Neural-network predictions (not first-principles results):

Ag2BeGeSe4 (I-4) by ML-r²SCAN, quasi-harmonic to first order -> mean linear thermal expansion at 300 K by r2SCAN 8.0 10⁻⁶/K
Zn4Fe12Si3Ge (Imma) by ML-r²SCAN -> mean linear thermal expansion at 300 K 11.6 ppm/K
FrY5S7O (P1) by ML-r²SCAN -> mean linear thermal expansion at 300 K 10.8 ppm/K
Y12Ni4Au3N11 (P63/mmc) by ML-r²SCAN, quasi-harmonic to first order -> mean linear thermal expansion at 300 K by r2SCAN 9.2 10⁻⁶/K